# Learned estimates of DFT results for known or invented materials (not simulated directly)

Yttrium replacing sulfur (YS) in Zn3SeS2 (space group Cc, No. 9) was studied in ML-r²SCAN with HSE06 band edges (remark: further charges may be stable), where its (0/-) CTL above the VBM equals 2.20 eV.

Iron replacing magnesium (FeMg) in bismuth magnesium oxide (BiMg30O32) (space group P4/mmm, No. 123) was studied in ML-DFT-HSE06 (remark: further charges may be stable), where its (0/-) CTL above the VBM equals 2.37 eV.

Within ML-DFT-HSE06, magnesium on the indium site (MgIn) in magnesium indium tin phosphide (MgIn2SnP4) (space group I-42m, No. 121) (remark: further charges may be stable) is found to have a (0/-) CTL above the VBM of 0.05 eV.

Within ML-r²SCAN with HSE06 band edges, phosphorus on the beryllium site (PBe) in beryllium phosphide (space group I-42d, No. 122) (remark: further charges may be stable) is found to have a (0/-) CTL above the VBM of 1.32 eV.